# Predictions of a model fitted to DFT

1. Fm-3m SnTe(111) on top of I4/mmm Rb2HgO2(110): ML-r2SCAN+rVV10 with HSE06 band edges Ev(SnTe) - Ev(Rb2HgO2) 2.73 eV